ML estimates for possibly hypothetical materials

When amorphous Mo76Co9W15 is calculated with ML-r2SCAN (remark: a learned potential made the glass), the formation energy E_f is 0.3 eV per atom.
When crystalline MoC/SiO2 is calculated with ML-r2SCAN (remark: a learned potential made the glass), the work of adhesion Wad for rigid separation is 0.7 J m⁻².
We ran ML-r2SCAN+rVV10 with HSE06 band edges on the I4/mmm Rb2CaH4(001)/F-43m BeSe(100) heterojunction and found that its valence-band edge of Rb2CaH4 above that of BeSe is -1.6 eV.
We ran ML-r2SCAN+rVV10 on MnZn5 (Ia-3d) and found that its predicted electronic band gap is 0.0 eV.
When C11H11Cl2SO5 (P-1) is calculated with ML-HSE06, the predicted electronic band gap is 3.5 eV.
When the (100) surface of HfFeSi3 (Amm2) is calculated with ML-r2SCAN, the vacuum work function is 4.4 eV.
We ran ML-GW (G0W0 from r2SCAN) on Na7Sc4VS12 (P3m1) and found that its predicted electronic band gap is 1.5 eV.
When TaAlCo2Cu3Mo (P-3m1) is calculated with ML-r2SCAN, the rigidity modulus is 76 GPa.
We ran ML-r2SCAN on a-Te0.83Sr0.09Ga0.08O1.87 (remark: a learned potential made the glass) and found that its ε(0) is 20.
When the (001) surface of Sm5V3O7Cu6 (Pmmn) is calculated with ML-r2SCAN, the vacuum work function is 2.8 eV.
We ran ML-r2SCAN on TiIn2Ge (R3m) and found that its room-temperature resistivity is 36 μΩ cm.
When Y solute in hcp Co at 450 K is calculated with ML-r2SCAN, the intergranular segregation free energy is -1.4 eV.
We ran ML-r2SCAN on Cr dissolved in Mo at 450 K and found that its intergranular segregation free energy is -0.4 eV.
We ran ML-r2SCAN with HSE06 band edges on indium at the yttrium position (In_Y) in YF3 (P6_3/m) (in the growth regime where the defect forms most readily) (remark: further charges may be stable) and found that its formation energy with the Fermi level at midgap is 0.6 eV.
We ran ML-r2SCAN on K4BaNd8Ge5O25 (P4mm) (remark: without LO-TO splitting) and found that its highest Γ-point phonon frequency is 828 1/cm.
When Sb(0001) on LiF(110) (rock salt structure) is calculated with ML-r2SCAN+rVV10 with HSE06 band edges, the φBn is 6.4 eV.